Rough figures, taken from calculations and perturbed at random.

Using approximate HSE06, we find that the Eb (energy released on pairing) for neutral defects for the complex formed by a germanium substitutional on zirconium and a tantalum substitutional on zirconium in monoclinic zirconium oxide (P21/c, monoclinic) is 0.85 eV.
In the approximate HSE06 description of the complex formed by a substitutional aluminum impurity and nickel in an interstitial position in diamond cubic silicon, the Eb (energy released on pairing) for neutral defects is about 0.9 eV.
Approximate HSE06 | F on O's site next to Zr on Al's site in alpha-Al2O3 (R-3c) | Eb (energy released on pairing) for neutral defects | 1.3 eV
Using approximate HSE06, we find that the Eb (energy released on pairing) for neutral defects for the complex formed by an aluminum substitutional on zinc and a gallium substitutional on zinc in zincite (zinc(II) oxide) is about -0.27 eV.
If approximate HSE06 is used for the complex formed by interstitial oxygen and interstitial oxygen in HZO (HfZrO4) (Pc, monoclinic, ordered alloy), the resulting Eb (energy released on pairing) for neutral defects is -0.3 eV.
Note that the approximate HSE06 Eb (energy released on pairing) for neutral defects for the complex formed by a zirconium substitutional on aluminum and hydrogen in an interstitial position in wurtzite aluminum nitride (P63mc, hexagonal) is about 3.79 eV.
